Machine-learning estimates, not calculations

Compound	Case	Method	Remark	Transition level ε(-/2-) measured from the VBM [eV]
C-type yttrium oxide	boron–nitrogen defect pair (BY–NO)	estimated DFT-HSE06	shallow levels aren't counted	5.31